Zr2WO7(111) (C2/m) (from the bulk band edges) was studied in ML-HSE06, where its E_vac − E_VBM equals 8.11 eV. the interface between Ag(111) and SrO-terminated SrTiO3(001) (cubic perovskite type) was studied in ML-r²SCAN+rVV10 with HSE06 band edges, where its n-SBH equals 1.64 eV. RaIr2Ag2 (P3_221) was studied in ML-r2SCAN, where its shear modulus equals 32.0 GPa. Within an ML model of the study of adsorption in HSE06+D4 (starting from r²SCAN's structures), the (110) surface of MgS (F-43m) is found to have an energy of adsorption of NH3 from the D4-corrected HSE06 hybrid functional of -1.06 eV. Within ML-r2SCAN, PdPb4 (I4/m) is found to have a shear modulus of 10.9 GPa. The (111) surface of Zr2Ge5Te7 (P2/m) was studied in ML-r2SCAN, where its electron work function equals 4.46 eV. Within ML-r2SCAN, TiFe5C(102) (P4/mmm) is found to have a surface formation energy of 2.40 J/m². Sr3Hg2O5 (Immm) was studied in ML-r2SCAN (remark: without LO-TO splitting), where its top zone-centre optical mode equals 533 cm-1. Within ML-r2SCAN, amorphous SiO2/HfO2 with an oxide layer of 75% Cs and 25% Ag (remark: a learned potential made the glass; this method failed a lab check; the HfO2 is largely crystalline) is found to have a shift in threshold voltage of -2.022 V. single-layer WSe2 supported on ZrSiS was studied in ML-r²SCAN+rVV10 with HSE06 band edges (remark: this method failed a lab check), where its n-SBH equals 1.35 eV. Within ML-r²SCAN+rVV10, the (100) surface of SnSbS2Cl (P21/m) is found to have an E_vac − E_VBM of 5.68 eV. Within ML-r²SCAN+rVV10, SrHf(BO3)2 (P-31c) is found to have a mh of 2.34 m_0.